- Cs3In(O2)3 in #155: ML-r2SCAN+rVV10 formation energy -1.17 eV/atom
- Mg17Hg12 in I-43m: ML-r²SCAN formation energy -0.19 eV/atom
- ZnNiAl4O8 in #216: ML-r2SCAN+U formation energy -2.86 eV/atom
- NbSb3O7 in P-1: ML-GGA-PBEsol formation energy -1.76 eV/atom
- Ba2NiSbO6 in #148: ML-r2SCAN+U formation energy -2.20 eV/atom
- Mo2W9O26 in I4/mmm: ML-r²SCAN formation energy -2.13 eV/atom
- Ca3Mg9AlGa2Si7 in I-42m: ML-r²SCAN formation energy -0.25 eV/atom
- Sr2Cu3InGa4 in #71: ML-r²SCAN formation energy -0.34 eV/atom
- Sr2YSi3BPd5 in P2/m: ML-r²SCAN formation energy -0.75 eV/atom
- CrMnO in #12: ML-r²SCAN formation energy -1.25 eV/atom
- sodium fluoride in #225: ML-r²SCAN formation energy -2.95 eV/atom
- Li2LaTiNb3N8 in P-1: ML-r²SCAN formation energy -1.30 eV/atom